Estimates from a network trained on simulations for materials that may not exist

## amorphous Si84Al6Mg6Sr4 oxide
ML-DFT (r2SCAN) results
remark: a learned potential made the glass
predicted energy gap including band tails: 4.68 eV

## amorphous Al2O3 with a crystalline Zr3Nb metal gate
ML-DFT (r2SCAN) results
remark: a learned potential made the glass
work per unit area to separate the interface without relaxation: 3.98 J/m2

## KSnAsS4 in P21/c
ML-DFT (r2SCAN) results
remark: without LO-TO splitting
highest optical phonon frequency at Γ: 403 1/cm

## Rh impurity in Pt at T = 750 K
ML-DFT (r2SCAN) results
Gibbs energy of GB segregation: 0.06 eV